Estimated by a model fitted to DFT

{"compound": "MoO3(100)/TiAl(101) interface", "method": "ML-estimated r2SCAN+rVV10", "remark": "this method failed a lab check: a work of adhesion's change between two substrates", "ideal work of separation (W_sep) [J/m²]": 3.36}
{"compound": "Ni3P(100) grown on NaRhO2(10-14)", "method": "ML-estimated r2SCAN+rVV10", "remark": "this method failed a lab check: work of separation", "separation work [J/m²]": 2.02}
{"compound": "RuAl2(001) grown on SiS2(010)", "method": "ML-estimated r2SCAN+rVV10", "separation work [J/m²]": 0.47}
{"compound": "MnSb(10-10) grown on Ba3MgNb2O9(11-20)", "method": "ML-estimated r2SCAN+rVV10", "remark": "this method failed a lab check: work of separation", "separation work [J/m²]": 0.86}
{"compound": "TbTe(100) grown on TiO(201)", "method": "ML-estimated r2SCAN+rVV10", "separation work [J/m²]": 1.77}
{"compound": "Cmcm ZrSi2(010) on R-3m Bi2Se3(0001)", "method": "ML-estimated r2SCAN+rVV10", "remark": "this method failed a lab check: work of separation", "separation work [J/m²]": 1.73}
{"compound": "Fm-3m Rh(110) on Cmmm Ta5B6(010)", "method": "ML-estimated r2SCAN+rVV10", "separation work [J/m²]": 5.65}
{"compound": "ZnSnAs2(100) grown on InS(100)", "method": "ML-estimated r2SCAN+rVV10", "separation work [J/m²]": 0.28}